Surrogate-model predictions

{"formula": "cubic Sc2O3", "case": "Fe on Sc's site next to interstitial K", "xc": "estimated HSE06", "fixed-charge binding energy for Fe_Sc(+1) + K_i(+1) → Fe_Sc–K_i(+2) [eV]": 0.08}
{"formula": "C-type Y2O3", "case": "S replacing O adjacent to interstitial vanadium", "xc": "ML-estimated HSE06", "binding energy of the complex (S_{O}[0] + vanadium_{i}[+3] → (S_{O}–vanadium_{i})[+3], positive = bound) [eV]": 0.45}
{"formula": "crystalline InGaZnO4, with Ga and Zn ordered in rows", "case": "complex of Ag replacing a Zn atom and a S atom occupying an O site", "xc": "ML-predicted HSE06", "pair binding energy (Ag_Zn(-1) + S_O(0) → Ag_Zn–S_O(-1)) [eV]": 0.28}
{"formula": "α-quartz SiO2", "case": "nearest-neighbour configuration of the C interstitial and the Sr_Si substitutional defect", "xc": "ML-estimated HSE06", "fixed-charge binding energy (q = -4) [eV]": -1.49}
{"formula": "monoclinic ZrO2", "sg": "P21/c", "case": "interstitial F next to interstitial vanadium (V, which isn't a vacancy)", "xc": "ML-estimated DFT-HSE06", "binding energy of the complex (Fermi level in the middle of the gap, positive means attraction) [eV]": 0.74}
{"formula": "zinc-blende AlAs", "case": "single Mg atom replacing Al and the S-on-As substitution side by side", "xc": "ML-HSE06", "binding energy for all-neutral constituents [eV]": 2.96}
{"formula": "diamond-cubic Ge", "sg": "Fd-3m", "case": "Zn_Ge-N_i pair", "xc": "estimated HSE06", "binding energy (positive if they attract) (Fermi level at the valence band's top) [eV]": 1.08}
{"formula": "β-Si3N4", "case": "nearest-neighbor pair of Na replacing a Si atom and Fe in place of one Si atom", "xc": "ML-HSE06", "fixed-charge binding energy for Fe_Si(-1) + Na_Si(-1) → Fe_Si–Na_Si(-2) [eV]": 0.34}
{"formula": "diamond cubic Si", "sg": "Fd-3m", "case": "nearest-neighbour pair of a single Ag atom replacing Si and an interstitial Cr atom", "xc": "ML-estimated HSE06", "defect-pair binding energy for Ag_Si(0) + Cr_i(+1) → Ag_Si–Cr_i(+1) [eV]": 1.03}
{"formula": "tetragonal rutile SnO2", "case": "La_Sn-Sb_Sn pair", "xc": "ML-estimated HSE06", "Fermi-level-dependent binding energy at the conduction band's bottom [eV]": 0.56}
{"formula": "zinc-blende SiGe", "case": "complex of Bi on the Si site and the Si vacancy, an ordered alloy", "xc": "ML-predicted HSE06", "charge-neutral pair binding energy [eV]": 1.43}
{"formula": "monoclinic HfO2", "case": "first-neighbour pair formed by Ti at a site normally held by Hf and W at a site normally held by Hf", "xc": "ML-HSE06", "binding energy (positive if they attract) (Ti_Hf(-1) + W_Hf(0) → Ti_Hf–W_Hf(-1)) [eV]": 0.04}
{"formula": "β-Ga2O3", "case": "Zr at a site normally held by Ga paired with Re substituting for Ga at nearest-neighbour distance", "xc": "estimated HSE06", "binding energy with pair and constituents neutral [eV]": 0.15}
{"formula": "ceria (CeO2)", "sg": "Fm-3m", "case": "one As atom in place of a host Ce atom directly beside an extra Fe atom between lattice sites", "xc": "estimated HSE06", "binding energy (attraction positive) for As_Ce(+1) + Fe_i(+4) → As_Ce–Fe_i(+5) [eV]": 0.52}
{"formula": "θ-Al2O3", "case": "Ga on Al's site next to S on O's site", "xc": "estimated HSE06", "reaction energy gain for Ga_Al(0) + S_O(+2) → Ga_Al–S_O(+2) [eV]": 0.11}
{"formula": "wurtzite ZnO", "case": "Ag at a Zn site next to a P atom occupying a Zn site", "xc": "ML-estimated HSE06", "fixed-charge binding energy (q = +2) [eV]": 1.64}
{"formula": "GaN", "case": "defect pair of a chlorine atom occupying a nitrogen lattice site and vanadium at an interstitial site", "xc": "ML-predicted HSE06", "E_bind (neutral pair from neutral constituents, energy released on pairing) [eV]": 0.66}
{"formula": "rutile TiO2", "case": "one As atom in place of a host O atom directly beside the W-on-Ti substitution", "xc": "ML-predicted HSE06", "energy lowering upon pairing, As_O(+5) + W_Ti(+2) → As_O–W_Ti(+7) [eV]": -0.26}
{"formula": "2H-WSe2", "sg": "P63/mmc", "case": "Cr at an interstitial site and Be at a site normally held by W on neighbouring sites", "xc": "estimated HSE06", "energy lowering upon pairing, Be_W(-2) + Cr_i(+1) → Be_W–Cr_i(-1) [eV]": 2.58}
{"formula": "3C-GaP", "case": "As on Ga's site next to O on P's site", "xc": "estimated HSE06", "binding energy (positive if they attract) (Fermi level at the conduction band's bottom) [eV]": 1.32}
{"formula": "HfZrO4", "sg": "Pc", "case": "substitutional Si on the Hf sublattice beside substitutional Li on the Hf sublattice, an ordered alloy", "xc": "ML-HSE06", "binding energy (positive if they attract) (Li_Hf(-1) + Si_Hf(0) → Li_Hf–Si_Hf(-1)) [eV]": 1.28}
{"formula": "Si2N2O", "sg": "Cmc21", "case": "one Lu atom in place of a host Si atom next to one Al atom in place of a host Si atom", "xc": "surrogate HSE06", "energy released by the reaction Al_Si(0) + Lu_Si(0) → Al_Si–Lu_Si(0) [eV]": 0.68}
{"formula": "tetragonal SrTiO3", "case": "Ga atom occupying a Ti site beside Al on the Ti site", "xc": "ML-predicted HSE06", "binding energy (positive if they attract) (Al_Ti(0) + Ga_Ti(+1) → Al_Ti–Ga_Ti(+1)) [eV]": 0.64}
{"formula": "zinc-blende GaAs", "sg": "F-43m", "case": "Sr_Ga-W_Ga complex", "xc": "surrogate HSE06", "neutral-state association energy [eV]": 1.38}